ML estimates (not calculations).

When Zn₃InCu₆Au₆ (I-4m2, no. 119) is calculated with ML-DFT (r2SCAN), the max. plasma freq. is 7.21 eV.